Neural-network predictions (not first-principles results).

At the ML-HSE06 level, orthorhombic RbCuNpS3 in Cmcm shows an estimated band gap of 2.05 eV.

According to ML-HSE06 + spin-orbit coupling, ZnS0.4375Te0.5625/GaAs0.375P0.625 on Al0.8125Ga0.1875P(001) (remark: this method failed a lab check) has a hole barrier from the first layer into the second of 0.16 eV.

At the ML-r2SCAN level, Fe2Re3SnIr9 in P2/m shows an estimated band gap of 0.00 eV.

According to ML-HSE06, orthorhombic PoSe2 in Pbcn has an estimated band gap of 1.02 eV.

At the ML-r2SCAN level, a dilute Mg solute in cubic tungsten (W) in Im-3m shows a heat of solution from its element of 1.34 eV.

According to ML-r2SCAN, Cr and Cu on each other's sites in trigonal Cu2Cr3 in P-3m1 (charge: 0) has an energy to exchange two nearby atoms of 0.68 eV.

According to ML-r²SCAN+rVV10 with HSE06 band edges, Tl(0001) on ZrSiO4(101) (zircon structure) has an electron barrier of 2.65 eV.

According to ML-r²SCAN+rVV10, triclinic C10H12N2O4S in P-1 has an electron effective mass of 6.4 electron masses.

According to ML-HSE06, orthorhombic PbCdO2 in Ima2 has an estimated band gap of 2.58 eV.

At the ML-r2SCAN level, a monoclinic ErTaS4(11-1) slab in P2/c shows a surface energy of 0.40 J/m².

According to ML-DD-RSH-CAM, Bi vacancy in Zr2Ni2GaBi in I-42d (remark: further charges may be stable) has a transition level above valence band (0/-1) of 0.44 eV.

According to an ML model of the study of a defect (r²SCAN+rVV10, against HSE06's band edges, with one trapped carrier's self-interaction removed), a Zn(i) center in monoclinic W2NCl9 in P2_1/c (remark: further charges may be stable) has a defect's formation energy in mid-gap, under the growth that favours it of -0.27 eV.

According to ML-r²SCAN+rVV10, amorphous Ti65B24Ni11 oxide (remark: a learned potential made the glass) has a formation energy of -2.97 eV/atom.

According to ML-r²SCAN, quasi-harmonic to first order, monoclinic TiNb7C12 in Pm has a mean linear thermal expansion at 300 K by r2SCAN of 5.5 10⁻⁶/K.

At the ML-r2SCAN level, LaBiO2Te in I4mm shows a formation energy of -2.18 eV per atom.

At the ML-r2SCAN level, orthorhombic YTi2InN4 in Pnnm shows an estimated band gap of 0.00 eV.

At the ML-r²SCAN, quasi-harmonic to first order level, hexagonal LaPtP in P6_3/mmc shows a mean linear thermal expansion at 300 K by r2SCAN of 9.7 10⁻⁶/K.

According to ML-r2SCAN, an orthorhombic UPtN2(100) slab in Pnma has a work function of 4.53 eV.

According to ML-r²SCAN+rVV10, a rhombohedral NaBa3RuS6(20-25) slab in R-3c has a surface energy of 0.70 J/m².

According to ML-r2SCAN, Ag5Lu in P4/mmm has a plasma frequency of 5.95 eV.

According to ML-r²SCAN+rVV10, a CrN (100)/GaSb (110) stack (remark: this method failed a lab check) has a work of separation of 0.71 J/m².

At the ML-r²SCAN+D3 level, a-Ge–Sb–S (9 at.% Ge, 35 at.% Sb and 56 at.% S) (remark: a learned potential made the glass) shows a formation energy of -0.20 eV/atom.

According to ML-r2SCAN, Sr2Mn3Al6 in P-62m has a formation energy of -0.19 eV per atom.

According to ML-HSE06 + spin-orbit coupling, the InxAl1−xAs (x = 0.625)/InSb heterojunction on Al0.5Ga0.5Sb(001) (remark: this method failed a lab check) has an electron barrier from the first layer into the second of 0.31 eV.